Q: What does ML-r2SCAN give for Ti<sub>6</sub>Mn<sub>2</sub>V<sub>33</sub>Pt<sub>8</sub> [R3m]?
A: The bulk modulus is 195 GPa.

Task: estimate the ML-r²SCAN+rVV10 result for Y<sub>3</sub>GaS [Cmcm].
Answer: bulk modulus 73 GPa